Estimated by a model fitted to DFT

Crystal & Method & Remark & Result \\
\hline
zinc(0001)/dimolybdenum nitride (100) interface & ML-predicted r²SCAN+rVV10 & this method has passed no lab check, and failed one on pairs that react & ideal work of separation (W_sep) 2.4 J m⁻² \\
Hf(0001) on LaPO4(010) (monazite structure) & ML-predicted r²SCAN+rVV10 & this method failed a lab check: a work of adhesion's change between two substrates & ideal work of separation (W_sep) 1.03 J m⁻² \\
tin telluride (110) grown on silicon(110) & ML-predicted r²SCAN+rVV10 & - & separation work 1.11 J m⁻² \\
SRO(010) grown on SrPd2(100) & ML-predicted r²SCAN+rVV10 & - & separation work 2.68 J m⁻² \\
Cmc21 Rb2S3(010) on Cmce Bi2TeO6(010) & ML-predicted r²SCAN+rVV10 & - & separation work 0.81 J m⁻² \\
MnIr(101) grown on rhombohedral indium monoselenide (0001) & ML-predicted r²SCAN+rVV10 & this method failed a lab check: work of separation & separation work 1.02 J m⁻² \\
ruthenium aluminide (100) grown on Cu2CdSiSe4(010) & ML-predicted r²SCAN+rVV10 & this method failed a lab check: work of separation & separation work 2.74 J m⁻² \\
CuAu(101)/zinc blende-type silicon carbide (110) interface & ML-predicted r²SCAN+rVV10 & this method failed its lab check & ideal work of separation (W_sep) 2.51 J m⁻² \\
Fm-3m TaC(100) on P63/mmc Nb2GaC(0001) & ML-predicted r²SCAN+rVV10 & - & separation work 3.96 J m⁻² \\
zirconium disilicide (021) grown on zirconium digermanide (010) & ML-predicted r²SCAN+rVV10 & - & separation work 2.35 J m⁻² \\
Cu3Au(111)/calcium molybdate (001) interface & ML-predicted r²SCAN+rVV10 & this method failed a lab check: a work of adhesion's change between two substrates & ideal work of separation (W_sep) 0.51 J m⁻² \\
HfRu(111) grown on Co2MnSi(111) & ML-predicted r²SCAN+rVV10 & - & separation work 4.4 J m⁻² \\
Cmcm Hf3AlN(001) on Cmcm V2B3(010) & ML-predicted r²SCAN+rVV10 & - & separation work 4.7 J m⁻² \\
cobalt(0001)/vanadium carbide (110) interface & ML-predicted r²SCAN+rVV10 & this method has passed no lab check, and failed one on pairs that react & ideal work of separation (W_sep) 4.72 J m⁻² \\
tetragonal yttrium disilicide (001) grown on Ir3Si(001) & ML-predicted r²SCAN+rVV10 & - & separation work 4.68 J m⁻² \\
PtAl(100) grown on niobium(110) & ML-predicted r²SCAN+rVV10 & - & separation work 3.77 J m⁻² \\
SmRh(111) grown on TiGa3(101) & ML-predicted r²SCAN+rVV10 & - & separation work 3.46 J m⁻² \\
Sc5Si3(10-10) grown on potassium niobate (010) & ML-predicted r²SCAN+rVV10 & this method failed a lab check: work of separation & separation work 2.34 J m⁻² \\
BaNbO3(100) grown on Ti2GaN(0001) & ML-predicted r²SCAN+rVV10 & - & separation work 2.84 J m⁻² \\
iridium(100) grown on NdZn(100) & ML-predicted r²SCAN+rVV10 & - & separation work 4.72 J m⁻² \\
potassium telluride (111) grown on rhombohedral indium monoselenide (0001) & ML-predicted r²SCAN+rVV10 & - & separation work 0.16 J m⁻² \\
strontium carbonate (101) grown on barium selenide (100) & ML-predicted r²SCAN+rVV10 & - & separation work 0.4 J m⁻² \\
thorium(100) grown on zinc metavanadate (001) & ML-predicted r²SCAN+rVV10 & this method failed a lab check: work of separation & separation work 3.27 J m⁻² \\
gadolinium oxide (110) grown on GeAsSe(001) & ML-predicted r²SCAN+rVV10 & - & separation work 0.6 J m⁻² \\
silicon ditelluride (01-11) grown on NiMnSb(100) & ML-predicted r²SCAN+rVV10 & - & separation work 1.9 J m⁻² \\
Pm-3m TiIr3(111) on Pnma YAlO3(110) & ML-predicted r²SCAN+rVV10 & this method failed a lab check: work of separation & separation work 1.82 J m⁻² \\
silver gallium telluride (110) grown on silver aluminum telluride (110) & ML-predicted r²SCAN+rVV10 & - & separation work 0.83 J m⁻² \\
Ta2Ni(211) grown on tetragonal yttrium disilicide (001) & ML-predicted r²SCAN+rVV10 & - & separation work 4.08 J m⁻² \\
bismuth(0001)/iridium oxide (100) interface & ML-predicted r²SCAN+rVV10 & this method has passed no lab check, and failed one on pairs that react & ideal work of separation (W_sep) 1.3 J m⁻² \\
Sb2Te(0001) grown on tetrapalladium sulfide (001) & ML-predicted r²SCAN+rVV10 & - & separation work 2.23 J m⁻² \\
Cmcm YSi(010) on P63/mmc C(0001) & ML-predicted r²SCAN+rVV10 & - & separation work 0.87 J m⁻² \\
Ba2Bi2O5(10-1) grown on lead fluoride (111) & ML-predicted r²SCAN+rVV10 & - & separation work 0.5 J m⁻² \\